Output of a DFT surrogate (not first-principles results):

When K2GeIr(CN)6·2H2O [P21/c] is calculated with ML-r²SCAN+rVV10, the hole mass is 4.6 m_e.
When AgBiSnTe3 [P21/m, no. 11] is calculated with ML-r²SCAN+rVV10, the hole mass is 0.42 m_e.
We ran ML-r2SCAN on RbInSe2 [R-3m, no. 166] and found that its hole mass is 0.99 m_e.
When NaNiTiO4 [Imma] is calculated with ML-r²SCAN+U, the hole mass is 1.87 m_e.
When Re20H20N2O8Zn [P-1, no. 2] is calculated with ML-r²SCAN+rVV10, the hole mass is 7.4 m_e.
When Pu2Al2AgF13 [Pcca, no. 54] is calculated with ML-r2SCAN, the hole mass is 48 m_e.
We ran ML-r2SCAN on Li2(YF4)F [I41/amd, no. 141] and found that its hole mass is 5.4 m_e.
When Ba5Ca3Si4 [Pm, no. 6] is calculated with ML-r2SCAN, the hole mass is 1.07 m_e.